Machine-learning estimates, not calculations

formula & theory & remark & result \\
\hline
monoclinic CoGe (100) deposited on cubic YZn (110) & surrogate r2SCAN+rVV10 & - & separation work 3.6 J m-2 \\
cubic TmMg (100) deposited on tetragonal Ba2ZrO4 (001) & surrogate r2SCAN+rVV10 & this method failed a lab check: work of separation & separation work 1.4 J m-2 \\
NiAl (110)/ZrN (110) interface & surrogate r2SCAN+rVV10 & this method has passed no lab check, and failed one on pairs that react & ideal work of separation (W_sep) 2.9 J m-2 \\
cubic ScPtSb (110) deposited on rhombohedral CuInO2 (01-12) & surrogate r2SCAN+rVV10 & - & separation work 1.9 J m-2 \\
tetragonal CaO2 (001) deposited on tetragonal MgH2 (101) & surrogate r2SCAN+rVV10 & - & separation work 0.4 J m-2 \\
tetragonal Sn (110) deposited on rhombohedral KNdS2 (10-11) & surrogate r2SCAN+rVV10 & this method failed a lab check: work of separation & separation work 0.6 J m-2 \\
Pnnm FeSe2(101) on Pnnm RuP2(101) & surrogate r2SCAN+rVV10 & - & separation work 1.9 J m-2 \\
cubic TiIr3 (110) deposited on orthorhombic Sb2S3 (101) & surrogate r2SCAN+rVV10 & this method failed a lab check: work of separation & separation work 2.8 J m-2 \\